# Neural-network predictions for possibly hypothetical materials (not calculations)

We ran ML-HSE06 with spin–orbit coupling on the ZnSe/In0.3125Al0.6875As0.3125P0.6875 heterojunction, (001) orientation, at the in-plane lattice constant of In0.125Al0.875As (remark: this method failed a lab check) and found that its valence band lineup (first layer measured from the second layer) is -0.31 eV. When In0.5Ga0.5As0.5P0.5/In0.3125Al0.6875As0.125P0.875 on InP(110) is calculated with ML-HSE06 with spin–orbit coupling (remark: this method failed a lab check), the valence band lineup (first layer measured from the second layer) is 0.37 eV. When In0.9375Al0.0625P/In0.6875Ga0.3125As0.3125P0.6875 on InP(001) is calculated with ML-HSE06 with spin–orbit coupling (remark: this method failed a lab check), the valence band lineup (first layer measured from the second layer) is -0.23 eV. We ran ML-HSE06 with spin–orbit coupling on the Al0.375Ga0.625Sb/In0.5625Ga0.4375P0.5625Sb0.4375 heterojunction, (001) orientation, at the in-plane lattice constant of InP (remark: this method failed a lab check) and found that its valence band lineup (first layer measured from the second layer) is 0.41 eV.